At the ML-r²SCAN with HSE06's shift level, glassy Mg34As22Te44 (at.%) (remark: a learned potential made the glass; this method failed a lab check) shows an estimated optical gap E_opt from Tauc extrapolation of 1.59 eV.
At the ML-r²SCAN with HSE06's shift level, glassy ZrO2–HfO2–B2O3 (79.6 mol% ZrO2, 18.4 mol% HfO2, 2 mol% B2O3) (remark: a learned potential made the glass; this method failed a lab check) shows an estimated optical gap E_opt from Tauc extrapolation of 5.10 eV.
At the ML-r²SCAN with HSE06's shift level, amorphous La57Fe26Al17 oxide (remark: a learned potential made the glass; this method failed a lab check) shows an estimated optical gap E_opt from Tauc extrapolation of 4.51 eV.
According to ML-r²SCAN with HSE06's shift, glassy HfO2–ZrO2–TiO2 (42 mol% HfO2, 35 mol% ZrO2, 23 mol% TiO2) (remark: a learned potential made the glass; this method failed a lab check) has an estimated optical gap E_opt from Tauc extrapolation of 4.37 eV.